Surrogate-model predictions for materials that may not exist (not calculations)

When LaNb$_{14}$Fe$_4$Pt [Cm] is calculated with ML-r2SCAN, the plasma frequency is 2.15 eV.
We ran ML-r2SCAN on Cu$_6$GeNbS$_8$ [P6$_3$mc] and found that its plasma frequency is 1.38 eV.
When Mn4Cr5GaSi12C [P-1] is calculated with ML-r2SCAN, the plasma frequency is 1.44 eV.
We ran ML-r2SCAN on Sc2FeNiGa4 [Amm2] and found that its plasma frequency is 2.83 eV.